Provenance: each value below was estimated by a machine-learned model emulating the named method, and none was calculated or measured. Some random noise has been added.

If ML-r2SCAN is used for Bi(0001) bonded to Mo2C(111) (ζ-Fe2N structure) with 2.7 atoms of Si per square nanometre in between (remark: not checked against measurements), the resulting work of separation is 1.01 J/m².
With ML-r2SCAN, the film-substrate work of separation (including relaxation, with the impurity remaining on the surface where it is more stable) for an interface holding Cr at 10.9 atoms per nm² between Cu(111) and Ti2N(111) (anti-rutile structure) (remark: not checked against measurements) is about 3.00 J/m2.
Note that the ML-r2SCAN relaxed separation work for Sn(100) on Si3N4(0001) (β-silicon nitride structure) with S at a coverage of 1.00 ML between them (remark: not checked against measurements) is 0.8 J/m2.
For the relaxed separation work of TiN(001) in contact with MgO(110) (rock salt structure) across an interface containing 8.0 Cl atoms per square nanometre (remark: this method failed a lab check: a work of adhesion's change between two substrates), ML-r2SCAN+rVV10 yields 0.9 J/m².
We report the ML-r2SCAN interfacial work of separation for Nb(110) in contact with BaO-ended cubic perovskite-type BaTiO3(001) across an interface containing 1.4e15 atoms/cm² of F (remark: not checked against measurements) as 0.9 J/m².
Based on ML-r2SCAN, the film-substrate work of separation (including relaxation, with the impurity remaining on the surface where it is more stable) for the Sn(100)/C49-type TiSi2(010) stack with 8.0e14 atoms/cm² of Cr between the layers (remark: not checked against measurements) is estimated at 2.5 J/m².
Result for the Au(001)/NiGe(011) (MnP structure) interface with 8.4 H atoms per square nanometre (remark: this method has passed no lab check, and failed one on pairs that react), ML-r2SCAN+rVV10 level, work of separation after relaxation: about 1.48 J/m².
For the Ni(111)/wurtzite-type AlN(10-10) interface after the addition of F at an areal density of 9.7 nm^-2 (remark: not checked against measurements), the work of separation (relaxed, with the impurity staying on whichever surface gives the lower energy) at the ML-r2SCAN level of theory is 1.5 J/m2.
ML-r2SCAN+rVV10 work of separation (relaxed separated slabs minus the joined interface, per unit area, with the impurity on its preferred side) for Rh(111) on Sr-ended SrHfO3(101) (orthorhombic perovskite structure) with B impurities at 9.0e14 cm⁻² where the two meet (remark: this method failed a lab check: a work of adhesion's change between two substrates): about 2.74 J/m2.
For the work of adhesion (energy per area to part the interface into relaxed surfaces, leaving the impurity where the energy is lower) for the Cd(0001)/CoSi(110) (FeSi structure) interface after the addition of O at 1/4 monolayer coverage (remark: not checked against measurements), the ML-r2SCAN value is 0.8 J/m².
For an interface holding 0.57 ML of N between Bi(0001) and Ti-ended TiB2(0001) (aluminium diboride structure) (remark: this method has passed no lab check, and failed one on pairs that react), the work of separation expected from ML-r2SCAN+rVV10 is 1.6 J/m².
ML-r2SCAN+rVV10 puts the impurity-modified work of separation for the Bi(0001)-on-zircon-type ZrSiO4(101) interface carrying Al at a dose of 9.5e14 cm^-2 (remark: this method failed a lab check: a work of adhesion's change between two substrates) at about 1.1 J/m².
